# Output of a DFT surrogate for materials that may not exist (not calculations)

Calculations on Rh_Sc in orthorhombic Sc2S3 (space group Fddd) with an ML model of the study of a defect (r2SCAN, against HSE06's band edges) (remark: further charges may be stable) yield a ΔH_f of the defect at E_F = E_VBM + E_g/2 in its most favorable growth limit of 0.78 eV.